ML-r²SCAN gives monoclinic BiZnTaO5 (No. 14) a mean lattice thermal conductivity with one isotope of each element at 300 K by the Boltzmann equation in r2SCAN of 2.37 W/(m K).
ML-r²SCAN gives orthorhombic NaTaS3 (No. 63) a shear modulus of 29.1 GPa.